Rough figures, taken from calculations and perturbed at random.

The approximate HSE06 with spin–orbit coupling data give the hole barrier from the first layer into the second for an InAs/Ga0.6875Al0.3125Sb heterostructure, pseudomorphic on InAs(001) as -0.52 eV.
Evaluating the hole barrier from the first layer into the second for CdSe/ZnTe on GaSb(001) with approximate HSE06 with spin–orbit coupling gives -0.76 eV.
Modelling an Al0.3125Ga0.6875As0.5Sb0.5/Al0.5In0.5As heterostructure, pseudomorphic on InAs(001) with approximate HSE06 with spin–orbit coupling, one finds that the hole barrier from the first layer into the second is about 0.5 eV.
Based on approximate HSE06 with spin–orbit coupling, the hole barrier from the first layer into the second for a MgS/ZnTe0.0625Se0.9375 heterostructure, pseudomorphic on GaAs(001) is estimated at about -1.85 eV.
Based on approximate dielectric-dependent hybrid with spin–orbit coupling, the hole barrier from the first layer into the second for a β-AlGaO3/β-Al1.25In0.25Ga0.5O3 heterostructure, pseudomorphic on β-Al1.25In0.25Ga0.5O3(001) (remark: this method failed a lab check: barrier for holes) is estimated at 0.3 eV.
